Surrogate-model predictions

compound  theory  remark  work of separation [J/m²]
tetragonal TiAlN₂(001) [rock salt (100)] grown on orthorhombic NiGe(101)  ML-predicted r²SCAN+rVV10  -  2.54
tetragonal Nb₄N₅(100) grown on rhombohedral CuGaO₂(01-12)  ML-predicted r²SCAN+rVV10  this method failed a lab check: work of separation  1.21
hexagonal V₂AlC(0001) grown on M-LiTa₃O₈(010)  ML-predicted r²SCAN+rVV10  this method failed a lab check: work of separation  2.58
tetragonal Ti₅Si₄(100) grown on cubic BeS(111)A  ML-predicted r²SCAN+rVV10  this method failed a lab check: work of separation  1.85
orthorhombic Sr₂SnS₄(100) grown on cubic HfO₂(110)  ML-predicted r²SCAN+rVV10  -  0.86
Im-3m Nb(110) on Fddd BaAu2P4(111)  ML-predicted r²SCAN+rVV10  this method failed a lab check: work of separation  2.5
hexagonal MoSe₂(0001) grown on cubic KMgF₃(100)  ML-predicted r²SCAN+rVV10  -  0.36
kagome CoSn(20-21) grown on tetragonal TiAl(101)  ML-predicted r²SCAN+rVV10  -  3.14
Fm-3m LaBi(100) on P4/mmm TiAl(001)  ML-predicted r²SCAN+rVV10  -  2.19
trigonal Ni₂In₃(10-10) grown on rhombohedral Ca₂AsI(0001)  ML-predicted r²SCAN+rVV10  this method failed a lab check: work of separation  0.34
B₂₇-TiB(101) grown on cubic BeSe(111)A  ML-predicted r²SCAN+rVV10  this method failed a lab check: work of separation  2.47
monoclinic ZrTe₃(001) grown on L12 ThRh₃(111)  ML-predicted r²SCAN+rVV10  -  1.79
cubic Ba₃SnO(100) grown on orthorhombic SrNbO₃(101)  ML-predicted r²SCAN+rVV10  -  2.25
rhombohedral PdCoO₂(0001) grown on tetragonal AgYTe₂(001)  ML-predicted r²SCAN+rVV10  this method failed a lab check: work of separation  2.33
L10 NbIr(110) grown on monoclinic Bi₂Se₃O₁₀(100)  ML-predicted r²SCAN+rVV10  this method failed a lab check: work of separation  3.92
FeB-structured ZrSi(210) with a Fe(110) overlayer  ML-predicted r²SCAN+rVV10  this method has passed no lab check, and failed one on pairs that react  3.66